Surrogate-model predictions

{"formula": "film of MgAl₂Se₄(0001) (R-3m) on Ag₂BaS₂(0001) (P-3m1)", "xc": "ML-estimated r2SCAN+rVV10", "separation work [J/m²]": 0.4}
{"formula": "film of Nb₃B₂(100) (P4/mbm) on NiAl(110) (Pm-3m)", "xc": "ML-estimated r2SCAN+rVV10", "separation work [J/m²]": 4.1}
{"formula": "film of HfO₂(010) (Pbca) on CaSnO₃(01-12) (R-3)", "xc": "ML-estimated r2SCAN+rVV10", "separation work [J/m²]": 1.8}
{"formula": "film of ScAlN₂(010) (Pmc2₁) [wurtzite (10-10)] on CuAlTe₂(110) (I-42d)", "xc": "ML-estimated r2SCAN+rVV10", "separation work [J/m²]": 1.2}
{"formula": "P4/mmm FePt(101) on I-42m Cu2HgGeS4(001)", "xc": "ML-estimated r2SCAN+rVV10", "remark": "this method failed a lab check: work of separation", "separation work [J/m²]": 1.7}
{"formula": "film of PtTe(0001) (R-3m) on Nb₂B₃(111) (Cmcm)", "xc": "ML-estimated r2SCAN+rVV10", "separation work [J/m²]": 1.3}
{"formula": "film of NbAu₂(10-10) (P6/mmm) on Y₂C(10-14) (R-3m)", "xc": "ML-estimated r2SCAN+rVV10", "separation work [J/m²]": 3}
{"formula": "P63/mmc Pm(0001) on Pm-3n V3Si(111)", "xc": "ML-estimated r2SCAN+rVV10", "separation work [J/m²]": 3.4}